{"formula": "double perovskite Ba2TmNbO6", "case": "substitutional K on the Ba site (KBa), defect formation energy minimized over growth conditions", "xc": "ML-r2SCAN with HSE06 band edges", "remark": "further charges may be stable", "defect formation energy of the 0 charge state for E_F at the valence band edge [eV]": 1.17}
{"formula": "BaMg2Bi2", "sg": "#164", "case": "substitutional Ga on the Mg site (GaMg), defect formation energy minimized over growth conditions", "xc": "ML-r2SCAN+rVV10 with HSE06 band edges", "remark": "further charges may be stable", "defect formation energy of the 0 charge state for E_F at the valence band edge [eV]": 1.09}